Estimates for ideal, clean interfaces

tetragonal TiAl(101) grown on hexagonal NbSi$_2$(0001)
functional: estimated r²SCAN+rVV10
work of separation: 4.2 J/m²